# Properties predicted by machine learning for known or invented materials (not simulated directly)

ML-r²SCAN run on Al5Tl3Zn25 in C2/m, monoclinic finished: universal anisotropy index A^U = 0.76
ML-r²SCAN run on Sc2CaReO6 in Fm-3m, cubic finished: universal anisotropy index A^U = 0.66
ML-r²SCAN run on La8AuSn5 in I-4, tetragonal finished: universal anisotropy index A^U = 0.35
ML-r²SCAN run on MoZrP2 in C2/m finished: universal anisotropy index A^U = 0.89